{"formula": "Co4BiN5", "sg": "Cmcm", "xc": "ML-DFT-r2SCAN", "shear modulus [GPa]": 40.8}